Estimated by a model fitted to DFT

surrogate r2SCAN+rVV10 gives Bi2Ru2O7(111) [Fd-3m] grown on La2O2S(0001) [P-3m1] (remark: this method failed a lab check: work of separation) an ideal work of separation (W_sep) of 1.03 J/m^2.
surrogate r2SCAN+rVV10 gives SrF2(111) [Fm-3m] grown on ZnO2H2(001) [P2_12_12_1] an ideal work of separation (W_sep) of 0.62 J/m^2.
surrogate r2SCAN+rVV10 predicts that MgAu(111) [Pm-3m] grown on IrO2(100) [P4_2/mnm] has an ideal work of separation (W_sep) of 2.69 J/m^2.
surrogate r2SCAN+rVV10 gives NaYS2(10-14) [R-3m] grown on ZnS(110) [F-43m] an ideal work of separation (W_sep) of 0.69 J/m^2.
surrogate r2SCAN+rVV10 predicts that Zr3GeO8(001) [I-42m] grown on SrCl2(110) [Fm-3m] has an ideal work of separation (W_sep) of 0.59 J/m^2.
surrogate r2SCAN+rVV10 predicts that AgGaSe2(101) [I-42d] grown on Ba3MgNb2O9(10-12) [P-3m1] has an ideal work of separation (W_sep) of 1.01 J/m^2.
surrogate r2SCAN+rVV10 predicts that I4/mcm CuAl2(101) on P4/mmm TaRu(101) has an ideal work of separation (W_sep) of 3.81 J/m^2.
surrogate r2SCAN+rVV10 gives P6/mmm LaZn5(0001) on Fd-3m TiW(111) [bcc (111)] an ideal work of separation (W_sep) of 3.49 J/m^2.